Rough figures, taken from calculations and perturbed at random

monoclinic Ga2O3, Zr_Ga-V_Ga pair; approximate HSE06 (remark: Zr_Ga–v_Ga can rearrange into a lower defect; v_Ga can rearrange into a lower defect); neutral-state association energy 3.09 eV
GaAs [F-43m], migration of interstitial Ge, zinc-blende, charge +2; approximate HSE06; energy barrier for diffusion (excluding formation) (in all three dimensions) 1.18 eV
diamond (C), V_C-H_i pair; approximate HSE06; neutral complex dissociation energy 6.32 eV
wurtzite AlN, nearest-neighbour pair of a vacancy left by a missing Al atom and the C_N substitutional defect; approximate HSE06 (remark: C_N–v_Al can rearrange into a lower defect; v_Al can rearrange into a lower defect); binding energy of the pair in charge state -2 0.95 eV
cubic BAs, vacancy on the As sublattice adjacent to one C atom in place of a host As atom; approximate HSE06 (remark: C_As–v_As(0) can rearrange into a lower defect; at or just beyond a band edge in HSE06); thermodynamic +1/0 level above the valence band -0.43 eV
α-Al2O3, nearest-neighbor pair of chlorine on the oxygen site and carbon substituting for oxygen; approximate HSE06 (remark: C_O–Cl_O(+7) has rearranged away from the named sites; C_O–Cl_O(+7) may not be converged; the host may rearrange around C_O–Cl_O(+7); C_O(+6) may not be converged); binding energy at E_F = the valence band's top -2.47 eV
diamond cubic Si [Fd-3m], first-neighbour pair formed by one Pt atom in place of a host Si atom and Te occupying one Si site; approximate HSE06; binding energy (positive if they attract) (Pt_Si(0) + Te_Si(+1) → Pt_Si–Te_Si(+1)) 1.2 eV
monoclinic HfO2 [P21/c], interstitial H; approximate HSE06; +1/-1 thermodynamic level (from VBM) 4.61 eV
cuprite Cu2O, nearest-neighbour pair of Mg occupying one Cu site and Zn on the Cu sublattice; approximate HSE06 (remark: the host may rearrange around Mg_Cu–Zn_Cu(0)); binding energy (positive if they attract) (Mg_Cu(0) + Zn_Cu(0) → Mg_Cu–Zn_Cu(0)) 1.42 eV
4H-SiC, P on Si's site next to interstitial N; approximate HSE06 (remark: N_i can rearrange into a lower defect); binding energy of the +1 complex 0.64 eV
m-ZrO2, La on Zr's site next to Nb on Zr's site; approximate HSE06; binding energy for all-neutral constituents 3.23 eV
2H-WSe2 [P63/mmc], nearest-neighbor pair of a H atom at an interstitial site and a H interstitial; approximate HSE06; complex binding energy, H_i(0) + H_i(0) → H_i–H_i(0) 1.96 eV
zinc-blende CdTe, diffusing Au interstitials in the +1 charge state; approximate HSE06; hopping barrier for long-range diffusion (in all three dimensions) 0.54 eV
bixbyite In2O3, nearest-neighbor pair of zinc on the indium site and gallium replacing an indium atom; approximate HSE06 (remark: the host may rearrange around Ga_In–Zn_In(+1); the host may rearrange around Zn_In(+1)); defect-pair binding energy for Ga_In(0) + Zn_In(+1) → Ga_In–Zn_In(+1) 0.37 eV
hexagonal La2O3, N on the O sublattice as a nearest neighbour of the F-on-O substitution; approximate HSE06 (remark: a level of F_O(0) may be missing); neutral-state association energy 2.7 eV
zinc-blende GaP, complex of a single H interstitial and substitutional S on the P site at nearest-neighbour separation; approximate HSE06; pair binding energy at total charge +2 -0.33 eV
HfSiO4 [I41/amd], N substituting for O next to substitutional Ti on the Hf site; approximate HSE06 (remark: N_O–Ti_Hf(+4) may not be converged; the host may rearrange around N_O–Ti_Hf(+4)); complex binding energy, N_O(+4) + Ti_Hf(0) → N_O–Ti_Hf(+4) 1.19 eV
β-Si3N4, B substituting for Si and B substituting for Si side by side; approximate HSE06; energy gain upon B_Si(-1) + B_Si(0) → B_Si–B_Si(-1) 0.12 eV
cubic Y2O3, Ge occupying one Y site adjacent to one Ge atom in place of a host Y atom; approximate HSE06; stabilization energy of the pair in Ge_Y(-1) + Ge_Y(-1) → Ge_Y–Ge_Y(-2) 0.24 eV
Hf0.5Zr0.5O2 in hafnia's polar orthorhombic form, with Hf and Zr in alternate (001) planes, C_O-La_Hf pair; approximate HSE06; neutral binding energy 3.26 eV
h-BN [P63/mmc], Al on B's site next to C on B's site; approximate HSE06 (remark: some electrons of Al_B–C_B(-2) may be the host's own; the host may rearrange around Al_B–C_B(-2)); -1/-2 charge-state transition energy above the VBM 5.21 eV
diamond-cubic Ge [Fd-3m], substitutional In on the Ge sublattice paired with S substituting for Ge; approximate HSE06; binding energy of the 0 complex 1.16 eV
wurtzite GaN, single C atom replacing N directly beside substitutional B on the Ga site; approximate HSE06; (0/-1) level measured from the valence band maximum 1.38 eV
α-quartz SiO2, As on Si's site next to C on Si's site; approximate HSE06; complex binding energy, As_Si(+1) + C_Si(0) → As_Si–C_Si(+1) 0.21 eV